ML-r2SCAN+U predicts that a neutral vacant Sc site in Mn2O6ScTa [P1, No. 1] (Sc-rich limit) has a formation energy of 9.45 eV.